tetragonal CaMg7CrO7F13 (P4/mmm) was studied in ML-r²SCAN+U, where its constant-volume specific heat capacity at 298 K equals 0.906 J/(g K).
Within ML-r2SCAN, orthorhombic Sr4TaN4 (Pnma) is found to have a constant-volume specific heat capacity at 298 K of 0.325 J/(g K).
Within ML-r²SCAN+U, LiBaFeF6 (P312) is found to have a constant-volume specific heat capacity at 298 K of 0.613 J/(g K).
Within ML-r²SCAN+rVV10, tetragonal Ag2ScAlSe4 (I-4) is found to have a constant-volume specific heat capacity at 298 K of 0.312 J/(g K).
Within ML-r2SCAN, monoclinic Na3SH5 (Cm) is found to have a constant-volume specific heat capacity at 298 K of 1.31 J/(g K).
CaP2 (P21/c) was studied in ML-r2SCAN, where its constant-volume specific heat capacity at 298 K equals 0.651 J/(g K).
Within ML-r2SCAN, cubic ScMgIrSn (F-43m) is found to have a constant-volume specific heat capacity at 298 K of 0.244 J/(g K).
Within ML-r2SCAN, Mg3P3N7 (P2/c) is found to have a constant-volume specific heat capacity at 298 K of 0.747 J/(g K).
monoclinic NiAs2SbO8 (P2/m) was studied in ML-r2SCAN, where its constant-volume specific heat capacity at 298 K equals 0.482 J/(g K).
Within ML-r2SCAN, monoclinic GeB4O7 (P2/c) is found to have a constant-volume specific heat capacity at 298 K of 0.688 J/(g K).
Within ML-r²SCAN+U, monoclinic MnPtO4 (P2_1/c) is found to have a constant-volume specific heat capacity at 298 K of 0.337 J/(g K).
La6TaNb2O9 (Immm) was studied in ML-r2SCAN, where its constant-volume specific heat capacity at 298 K equals 0.289 J/(g K).
Within ML-r²SCAN+rVV10, monoclinic Tl3BSe3 (P2_1/m) is found to have a constant-volume specific heat capacity at 298 K of 0.185 J/(g K).
Within ML-r2SCAN, monoclinic Sr2MgGe2O7 (C2/c) is found to have a constant-volume specific heat capacity at 298 K of 0.500 J/(g K).
monoclinic BaLaPbTaO6 (Pc) was studied in ML-r²SCAN+U, where its constant-volume specific heat capacity at 298 K equals 0.276 J/(g K).
Within ML-r2SCAN, cubic CaN (Fm-3m) is found to have a constant-volume specific heat capacity at 298 K of 0.807 J/(g K).
triclinic MnGe6Se4O4 (P-1) was studied in ML-r2SCAN, where its constant-volume specific heat capacity at 298 K equals 0.379 J/(g K).
PdN2O6 (C2) was studied in ML-r²SCAN+rVV10, where its constant-volume specific heat capacity at 298 K equals 0.592 J/(g K).
Within ML-r²SCAN+U, tetragonal BiSF (P4_12_12) is found to have a constant-volume specific heat capacity at 298 K of 0.267 J/(g K).
Within ML-r²SCAN+rVV10, rhombohedral Al2Po2S (R3m) is found to have a constant-volume specific heat capacity at 298 K of 0.230 J/(g K).
cubic KBr (Fm-3m) was studied in ML-r²SCAN+rVV10, where its constant-volume specific heat capacity at 298 K equals 0.417 J/(g K).
Within ML-r2SCAN, LuHo7O12 (I212121) is found to have a constant-volume specific heat capacity at 298 K of 0.265 J/(g K).
Within ML-r2SCAN, monoclinic BaCa5PBrO11 (P2_1/c) is found to have a constant-volume specific heat capacity at 298 K of 0.582 J/(g K).
Within ML-r2SCAN, trigonal Sr3Sc2WO9 (P-3m1) is found to have a constant-volume specific heat capacity at 298 K of 0.441 J/(g K).
monoclinic YFe3O6 (C2/m) was studied in ML-r²SCAN+U, where its constant-volume specific heat capacity at 298 K equals 0.548 J/(g K).
Na2VO3 (Immm) was studied in ML-r2SCAN, where its constant-volume specific heat capacity at 298 K equals 0.812 J/(g K).
tetragonal YSc3Ag4 (P4/mmm) was studied in ML-r2SCAN, where its constant-volume specific heat capacity at 298 K equals 0.295 J/(g K).
Within ML-r2SCAN, rhombohedral CaBa(CO3)2 (R-3) is found to have a constant-volume specific heat capacity at 298 K of 0.544 J/(g K).
Within ML-r2SCAN, orthorhombic KB4C2N3 (Amm2) is found to have a constant-volume specific heat capacity at 298 K of 0.813 J/(g K).
TeS (P1) was studied in ML-r²SCAN+rVV10, where its constant-volume specific heat capacity at 298 K equals 0.294 J/(g K).
monoclinic Cu2CdSnTe3S (Cm) was studied in ML-r²SCAN+rVV10, where its constant-volume specific heat capacity at 298 K equals 0.247 J/(g K).
monoclinic HoSnF7 (P2_1) was studied in ML-r2SCAN, where its constant-volume specific heat capacity at 298 K equals 0.454 J/(g K).